Surrogate-model predictions

[ML-HSE06 hybrid DFT] GaAs (space group No. 216), interstitial tantalum (Taᵢ) diffusion, zinc-blende, q=+3: migration barrier = 1.82 eV
[ML-r2SCAN meta-GGA] BAs (space group No. 216), vacancy-mediated lanthanum diffusion on the boron sublattice, zinc-blende, q=-3: migration barrier = 3.91 eV
[ML-estimated r2SCAN meta-GGA] Al₂O₃ (space group No. 167), interstitial niobium (Nbᵢ) diffusion, corundum, q=+3: migration barrier = 3.5 eV
[surrogate r2SCAN meta-GGA] Y₂O₃ (space group No. 206), interstitial phosphorus (Pᵢ) diffusion, bixbyite, q=+1: migration barrier = 1.51 eV
[ML-predicted r2SCAN meta-GGA] AlAs (space group F-43m), P migration by the interstitial mechanism, zinc-blende, charge 0: migration barrier = 0.97 eV
[ML-estimated r2SCAN meta-GGA] HfO₂ (space group No. 14), vacancy-mediated indium diffusion on the hafnium sublattice, monoclinic, q=-5: migration barrier = 2.44 eV
[surrogate r2SCAN meta-GGA] GeO₂ (space group No. 152), interstitial lutetium (Luᵢ) diffusion, α-quartz, q=+3: migration barrier = 0.67 eV
[ML-r2SCAN meta-GGA] ZrSiO₄ (space group No. 141), interstitial calcium (Caᵢ) diffusion, zircon-type, q=+2: migration barrier = 0.31 eV
[estimated r2SCAN meta-GGA] ZnTe (space group F-43m), Sb migration by the vacancy mechanism, zinc-blende, on Zn's site, paired with a vacancy of Zn, charge -2: migration barrier = 1.4 eV
[ML-r2SCAN meta-GGA] ZrO₂ (space group No. 137), interstitial argon (Arᵢ) diffusion, tetragonal, q=0: migration barrier = 1.23 eV
[surrogate r2SCAN meta-GGA] YF₃ (space group No. 62), interstitial tin (Snᵢ) diffusion, orthorhombic, q=+4: migration barrier = 2.19 eV
[ML-estimated r2SCAN meta-GGA] SiC (space group No. 216), vacancy-mediated arsenic diffusion on the silicon sublattice, 3C, q=-2: migration barrier = 3.3 eV
[ML-estimated r2SCAN meta-GGA] TaN (space group P-6m2), Ru migration by the vacancy mechanism, WC-type, on N's site, paired with a vacancy of N: migration barrier = 4.58 eV
[surrogate r2SCAN meta-GGA] HfSiO4 (space group I41/amd), Ar migration by the interstitial mechanism, zircon-type, charge -2: migration barrier = 0.7 eV
[ML-predicted HSE06 hybrid DFT] BeO (space group P63mc), Zr migration by the interstitial mechanism, wurtzite, charge +2: migration barrier = 1.67 eV
[ML-predicted HSE06 hybrid DFT] BN (space group No. 216), interstitial cobalt (Coᵢ) diffusion, zinc-blende, q=+1: migration barrier = 1.35 eV